Estimated by a model fitted to DFT

1. TaAs(103) on top of CoPt(101): ML-predicted r2SCAN+rVV10 work of separation 2.8 J/m²
2. Pm-3m NdZn(100) on P63/mmc C(0001): ML-predicted r2SCAN+rVV10 work of separation 0.8 J/m²
3. TaN(10-11) (P-62m) on top of Ta2B(211): ML-predicted r2SCAN+rVV10 work of separation 4.24 J/m²
4. I41md TaAs(103) on I4/mmm Ba2ZrS4(110): ML-predicted r2SCAN+rVV10 (remark: this method failed a lab check: work of separation) work of separation 0.78 J/m²
5. P-3m1 TiTe2(0001) on Pnma Ru2Si(001): ML-predicted r2SCAN+rVV10 work of separation 1.27 J/m²
6. hexagonal MoTe2(0001) on top of Sr3P2O8(0001): ML-predicted r2SCAN+rVV10 work of separation 0.3 J/m²
7. Ir3Ge7(100) on top of In(101): ML-predicted r2SCAN+rVV10 work of separation 1.58 J/m²
8. In4Te3(010) on top of TmNiSb(110): ML-predicted r2SCAN+rVV10 work of separation 0.98 J/m²
9. Rb2S3(010) on top of cubic ZnS(100): ML-predicted r2SCAN+rVV10 work of separation 0.78 J/m²
10. FeNi3(111) on top of AgCoO2(0001): ML-predicted r2SCAN+rVV10 (remark: this method failed a lab check: work of separation) work of separation 2.45 J/m²
11. Fm-3m Yb(110) on P6/mmm LaZn5(0001): ML-predicted r2SCAN+rVV10 work of separation 2 J/m²
12. Hf(10-11) on top of CoSn(10-10): ML-predicted r2SCAN+rVV10 work of separation 3.56 J/m²